Machine-learning estimates, not calculations

estimated r2SCAN+rVV10 gives cubic YbHg (100) deposited on cubic KI (110) (remark: this method failed a lab check: work of separation) an ideal work of separation of 0.45 J m⁻². estimated r2SCAN+rVV10 gives cubic NiSi2 (110) deposited on orthorhombic W2C (010) an ideal work of separation of 3.64 J m⁻². estimated r2SCAN+rVV10 predicts that Sr(001) on Mg-ended KMgF3(001) (cubic perovskite structure) (remark: this method failed a lab check: a work of adhesion's change between two substrates) has an ideal work of separation of 0.35 J m⁻². estimated r2SCAN+rVV10 predicts that trigonal Ti2O (0001) deposited on rhombohedral RbIO3 (11-20) (remark: this method failed a lab check: work of separation) has an ideal work of separation of 6.87 J m⁻².